Mn3Sb on amorphous SiO2 by ML-r2SCAN (remark: a learned potential made the glass) -> work of separation with slabs frozen at the interface geometry 0.08 J m-2
interface between largely disordered HfBe and a-ZrO₂, interfacial oxygen 4.5 nm⁻² by ML-r2SCAN (remark: a learned potential made the glass) -> work of separation with slabs frozen at the interface geometry 4.20 J m-2
Pb3Ti on amorphous ZrO2 with 4.5 O/nm² between them by ML-r2SCAN (remark: a learned potential made the glass) -> work of separation with slabs frozen at the interface geometry 2.85 J m-2
interface between crystalline Ga₃TiN₄ and a-Al₂O₃, interfacial oxygen 4.5 nm⁻² by ML-r2SCAN (remark: a learned potential made the glass) -> work of separation with slabs frozen at the interface geometry 3.53 J m-2